Values estimated by a neural network

ML-r²SCAN with HSE06 band edges predicts that the ErS/4H-SiC (000-1) metal-semiconductor junction (remark: this method failed a lab check; 4f levels left out) has a Schottky barrier to the conduction band of 2.87 eV.

ML-r²SCAN with HSE06 band edges predicts that the RhSn<sub>2</sub>/AlSb (001) metal-semiconductor junction (remark: this method failed a lab check) has a Schottky barrier to the conduction band of 0.95 eV.

ML-r²SCAN with HSE06 band edges gives the YNi/Si (001) metal-semiconductor junction (remark: this method failed a lab check) a Schottky barrier to the conduction band of 0.25 eV.

ML-r²SCAN with HSE06 band edges gives the Ta<sub>3</sub>B<sub>4</sub>/AlGaN<sub>2</sub> (000-1) metal-semiconductor junction (remark: this method failed a lab check) a Schottky barrier to the conduction band of 1.50 eV.

ML-r²SCAN with HSE06 band edges gives the TiIr/CdTe (001) metal-semiconductor junction (remark: this method failed a lab check) a Schottky barrier to the conduction band of 0.44 eV.

ML-r²SCAN with HSE06 band edges predicts that the Mg<sub>2</sub>Au/CdZnTe<sub>2</sub> (001) metal-semiconductor junction (remark: this method failed a lab check) has a Schottky barrier to the conduction band of 0.38 eV.

ML-r²SCAN with HSE06 band edges predicts that the YGa<sub>2</sub>/CdSe (0001) metal-semiconductor junction (remark: this method failed a lab check) has a Schottky barrier to the conduction band of -0.59 eV.

ML-r²SCAN with HSE06 band edges gives the TiPt<sub>3</sub>/diamond (001) metal-semiconductor junction (remark: this method failed a lab check) a Schottky barrier to the conduction band of 4.29 eV.

ML-r²SCAN with HSE06 band edges predicts that Hf2Ni on Ge(110) (remark: this method failed a lab check) has a Schottky barrier to the conduction band of 0.51 eV.

ML-r²SCAN with HSE06 band edges predicts that the MgAg/CdZnTe<sub>2</sub> (001) metal-semiconductor junction (remark: this method failed a lab check) has a Schottky barrier to the conduction band of 0.35 eV.

ML-r²SCAN with HSE06 band edges gives the Ti<sub>3</sub>Sb/c-BN (110) metal-semiconductor junction (remark: this method failed a lab check) a Schottky barrier to the conduction band of 3.20 eV.

ML-r²SCAN with HSE06 band edges gives the TiIr<sub>3</sub>/SiGe (110) metal-semiconductor junction (remark: this method failed a lab check) a Schottky barrier to the conduction band of 0.73 eV.

ML-r²SCAN with HSE06 band edges gives the HfRh<sub>3</sub>/AlN (000-1) metal-semiconductor junction (remark: this method failed a lab check) a Schottky barrier to the conduction band of 2.54 eV.

ML-r²SCAN with HSE06 band edges predicts that the Ni<sub>2</sub>Ga<sub>3</sub>/Si (001) metal-semiconductor junction, with interfacial Te (remark: this method failed a lab check) has a Schottky barrier to the conduction band of 0.38 eV.

ML-r²SCAN with HSE06 band edges predicts that the YNi/O-terminated diamond (110) metal-semiconductor junction (remark: this method failed a lab check) has a Schottky barrier to the conduction band of 3.48 eV.

ML-r²SCAN with HSE06 band edges gives the Nb<sub>3</sub>Ga/GaSb (001) metal-semiconductor junction (remark: this method failed a lab check) a Schottky barrier to the conduction band of 0.43 eV.

ML-r²SCAN with HSE06 band edges predicts that the Ca<sub>5</sub>Si<sub>3</sub>/AlP (001) metal-semiconductor junction (remark: this method failed a lab check) has a Schottky barrier to the conduction band of 0.59 eV.

ML-r²SCAN with HSE06 band edges gives the MnCoSi/O-terminated diamond (001) metal-semiconductor junction (remark: this method failed a lab check) a Schottky barrier to the conduction band of 3.17 eV.

ML-r²SCAN with HSE06 band edges gives the MoPt<sub>2</sub>Si<sub>3</sub>/Si (001) metal-semiconductor junction, with interfacial As (remark: this method failed a lab check) a Schottky barrier to the conduction band of 0.50 eV.

ML-r²SCAN with HSE06 band edges gives the PtZn/ZnS (110) metal-semiconductor junction (remark: this method failed a lab check) a Schottky barrier to the conduction band of 1.61 eV.

ML-r²SCAN with HSE06 band edges predicts that the YCu<sub>5</sub>/Ga<sub>2</sub>AsP (001) metal-semiconductor junction (remark: this method failed a lab check) has a Schottky barrier to the conduction band of 0.79 eV.

ML-r²SCAN with HSE06 band edges gives InBi on InP(001) (remark: this method failed a lab check) a Schottky barrier to the conduction band of 0.52 eV.

ML-r²SCAN with HSE06 band edges predicts that the ScGe/F-terminated diamond (110) metal-semiconductor junction (remark: this method failed a lab check) has a Schottky barrier to the conduction band of 0.99 eV.

ML-r²SCAN with HSE06 band edges predicts that the Pd<sub>5</sub>In<sub>3</sub>/Si (111) metal-semiconductor junction, with interfacial Pd (remark: this method failed a lab check) has a Schottky barrier to the conduction band of 0.62 eV.